Estimates, from a fitted model

For each compound: ML-estimated refractive index n; ML-estimated fundamental band gap [eV]; ML-estimated formation enthalpy [eV/atom]; ML-estimated atomic volume [Å³/atom]; ML-estimated rigidity [GPa]
neodymium thulium oxide (NdTmO3), 2.07 5.4 -3.85 14.35 76
Ag2AsHS4, 2.45 2.5 -0.16 20.4 13.2
CaNd2O4, 2.05 5.0 -3.58 15.04 59
iron gold oxide (Fe2Au4O9), 2.82 1.5 -0.64 12.19 48.3
YbCaSi4N7, 2.11 3.5 -1.53 11.22 112
lithium cobalt gold oxide (Li4CoAuO5), 2.11 2.0 -1.59 9.65 48.9
Li2C0.92Se0.08O3 (C2/c), 1.56 6.5 -2.06 9.93 26.1
NdP4HO12, 1.61 7.7 -2.61 12.64 28.2
Rb2H5C10N3O4, 1.68 3.2 -0.37 12.56 7.5
Sr2HoNbO6, 2.05 3.9 -3.42 14.01 75
Si5H3O2F (P-1, No. 2), 2.07 3.1 -1.00 15.56 15.9
K2V2MoO2F14, 1.54 3.3 -2.76 14.81 10.8
HfCl2O9, 1.68 6.3 -0.80 12.98 23.5
Bi3.9B0.1Si3O12, 2.07 4.4 -2.23 14.20 50
Si0.8Ge0.2O2, 1.58 7.3 -2.92 12.75 39.7
Tl6AlNaSi3Se11, 2.76 2.0 -0.63 27.9 9.3
lanthanum lead oxide (La10Pb6O27), 2.22 2.5 -2.68 15.41 50
iron cobalt oxide (FeCoO3), 2.95 1.5 -1.52 9.50 91
RbAgC2N2, 1.49 4.4 0.04 24.9 6.3
bismuth magnesium niobium oxide (BiMg2NbO6) (Cmcm, No. 63), 2.15 3.2 -2.53 12.47 59
potassium gallium cobalt fluoride (KGaCoF6), 1.41 4.6 -2.79 13.75 27.2
LiHgCl3H4O2 (Pnma, No. 62), 1.68 4.2 -1.09 14.90 7.7
CuBr2H4O2, 1.82 2.6 -0.86 13.76 10.0
EuHf2Ti2O9, 2.24 2.5 -3.58 11.97 78
Ba2CuMnSr2O6, 2.12 1.8 -2.52 16.00 46.1
cesium gallium titanium sulfide (CsGaTiS4), 2.23 2.2 -1.36 27.4 11.8
Cs2Mn2S3O12, 1.58 5.6 -1.96 15.49 20.3
Pb0.552Cd0.2566Mg0.0164Sr0.175F2, 1.67 5.5 -2.70 15.66 24.5
Ba3(AsSe4)(AsS4), 2.37 1.9 -1.24 28.4 15.5
MgGeP2, 2.95 2.1 -0.41 21.9 32.9
ZnHOCl0.2F0.8, 1.62 5.0 -1.76 10.77 24.0
zinc cadmium telluride (Zn0.92Cd0.08Te), 2.74 2.2 -0.59 28.5 22.3